Surrogate-model predictions.

We ran ML-r2SCAN+rVV10 with HSE06 band edges on C(100) [Fd-3m] on top of PbTiO3(110) [Pm-3m] and found that its valence band lineup (C measured from PbTiO3) is 1.31 eV.
When F-43m BeSe(110) on Fm-3m NaCl(110), fit 4 is calculated with ML-r2SCAN+rVV10 with HSE06 band edges, the valence band lineup (BeSe measured from NaCl) is 3.12 eV.
When NaScO2(0001) [R-3m] on top of Sr3Ti2O7(001) [I4/mmm] is calculated with ML-r2SCAN+rVV10 with HSE06 band edges, the valence band lineup (NaScO2 measured from Sr3Ti2O7) is -0.14 eV.
We ran ML-r2SCAN+rVV10 with HSE06 band edges on P-3m1 MgCl2(0001) on Immm CsS(010) and found that its valence band lineup (MgCl2 measured from CsS) is -4.98 eV.
We ran ML-r2SCAN+rVV10 with HSE06 band edges on Sb2Te3(0001) [R-3m] on top of SrTa4O11(11-20) [P6322] and found that its valence band lineup (Sb2Te3 measured from SrTa4O11) is 2.74 eV.
When Sr3BiN(100) [Pm-3m] on top of Ag2ZnSnS4(001) [I-42m] is calculated with ML-r2SCAN+rVV10 with HSE06 band edges, the valence band lineup (Sr3BiN measured from Ag2ZnSnS4) is 1.29 eV.
We ran ML-r2SCAN+rVV10 with HSE06 band edges on GeS(001) [Pnma] on top of LiH(100) [Fm-3m] and found that its valence band lineup (GeS measured from LiH) is 0.26 eV.
When BN(0001) [P63/mmc] on top of AlGaAs2(100) [P-4m2] [zincblende (110)], fit 2 is calculated with ML-r2SCAN+rVV10 with HSE06 band edges, the valence band lineup (BN measured from AlGaAs2) is -1.49 eV.
We ran ML-r2SCAN+rVV10 with HSE06 band edges on SnSb2Te4(0001) [R-3m] on top of InSe(0001) [R3m] and found that its valence band lineup (SnSb2Te4 measured from InSe) is 0.92 eV.
We ran ML-r2SCAN+rVV10 with HSE06 band edges on VFeSb(110) [F-43m] on top of Ca3AsN(100) [Pnma] and found that its valence band lineup (VFeSb measured from Ca3AsN) is -0.02 eV.
When AlSb(110) [F-43m] on top of BaZrO3(110) [Pm-3m] is calculated with ML-r2SCAN+rVV10 with HSE06 band edges, the valence band lineup (AlSb measured from BaZrO3) is 3.77 eV.
When CaZnF4(001) [I41/a] on top of In2Ge2O7(010) [C2/m] is calculated with ML-r2SCAN+rVV10 with HSE06 band edges, the valence band lineup (CaZnF4 measured from In2Ge2O7) is -1.83 eV.
When Pm-3m Rb3AuO(110) on P21/c Ca3WO6(10-1) is calculated with ML-r2SCAN+rVV10 with HSE06 band edges, the valence band lineup (Rb3AuO measured from Ca3WO6) is 2.40 eV.
When BaMg2Bi2(0001) [P-3m1] on top of NdSe2(100) [P21/c] is calculated with ML-r2SCAN+rVV10 with HSE06 band edges (remark: 4f levels left out), the valence band lineup (BaMg2Bi2 measured from NdSe2) is 0.91 eV.
When OsSb2(110) [Pnnm] on top of PbTiO3(100) [Pm-3m] is calculated with ML-r2SCAN+rVV10 with HSE06 band edges, the valence band lineup (OsSb2 measured from PbTiO3) is 1.34 eV.
We ran ML-r2SCAN+rVV10 with HSE06 band edges on Sb2S3(101) [Pnma] on top of HfO2(100) [P42/nmc] and found that its valence band lineup (Sb2S3 measured from HfO2) is 2.04 eV.
When Ca3AsN(100) [Pnma] on top of Bi2Te3(0001) [R-3m] is calculated with ML-r2SCAN+rVV10 with HSE06 band edges, the valence band lineup (Ca3AsN measured from Bi2Te3) is 0.95 eV.
We ran ML-r2SCAN+rVV10 with HSE06 band edges on Fm-3m CaO(100) on I4/mmm Rb2HgO2(001) and found that its valence band lineup (CaO measured from Rb2HgO2) is 0.40 eV.
We ran ML-r2SCAN+rVV10 with HSE06 band edges on LaInO3(110) [Pnma] on top of MoTe2(0001) [P63/mmc] and found that its valence band lineup (LaInO3 measured from MoTe2) is -1.30 eV.
We ran ML-r2SCAN+rVV10 with HSE06 band edges on CaO(100) [Fm-3m] on top of BeTe(100) [F-43m] and found that its valence band lineup (CaO measured from BeTe) is -3.01 eV.
We ran ML-r2SCAN+rVV10 with HSE06 band edges on CaZrO3(010) [Pnma] on top of Bi2Te3(0001) [R-3m] and found that its valence band lineup (CaZrO3 measured from Bi2Te3) is -1.49 eV.
We ran ML-r2SCAN+rVV10 with HSE06 band edges on P63/mmc MnTe(10-10) on I-42d CuGaSe2(110) and found that its valence band lineup (MnTe measured from CuGaSe2) is 0.20 eV.
We ran ML-r2SCAN+rVV10 with HSE06 band edges on GeTe(111) [Fm-3m] on top of ScNiBi(110) [F-43m] and found that its valence band lineup (GeTe measured from ScNiBi) is -0.19 eV.
When ZnS(100) [F-43m] on top of SrY2O4(001) [Pnma] is calculated with ML-r2SCAN+rVV10 with HSE06 band edges, the valence band lineup (ZnS measured from SrY2O4) is 1.30 eV.
When BaF2(111) [Fm-3m] on top of RbYS2(10-14) [R-3m] is calculated with ML-r2SCAN+rVV10 with HSE06 band edges, the valence band lineup (BaF2 measured from RbYS2) is -4.39 eV.
We ran ML-r2SCAN+rVV10 with HSE06 band edges on Zn3Mo2O9(001) [P21/m] on top of CuCrO2(1-102) [R-3m] and found that its valence band lineup (Zn3Mo2O9 measured from CuCrO2) is -1.76 eV.
When LaCuOSe(102) [P4/nmm] on top of SiO2(100) [I-42d], fit 2 is calculated with ML-r2SCAN+rVV10 with HSE06 band edges, the valence band lineup (LaCuOSe measured from SiO2) is 4.35 eV.
When CuAlO2(01-12) [R-3m] on top of Ba3V2O8(01-12) [R-3m], fit 2 is calculated with ML-r2SCAN+rVV10 with HSE06 band edges, the valence band lineup (CuAlO2 measured from Ba3V2O8) is 2.52 eV.
When La2SiO5(100) [P21/c] on top of Ca3GeO(121) [Imma] is calculated with ML-r2SCAN+rVV10 with HSE06 band edges, the valence band lineup (La2SiO5 measured from Ca3GeO) is -5.01 eV.
We ran ML-r2SCAN+rVV10 with HSE06 band edges on InGaP2(112) [P-4m2] [zincblende (110)] on top of ZrO2(110) [Fm-3m], fit 2 and found that its valence band lineup (InGaP2 measured from ZrO2) is 2.94 eV.
We ran ML-r2SCAN+rVV10 with HSE06 band edges on Si(100) [Fd-3m] on top of Cu2WS4(001) [I-42m] and found that its valence band lineup (Si measured from Cu2WS4) is 1.05 eV.
We ran ML-r2SCAN+rVV10 with HSE06 band edges on PbSe(110) [Fm-3m] on top of HfSe2(0001) [P-3m1] and found that its valence band lineup (PbSe measured from HfSe2) is 0.87 eV.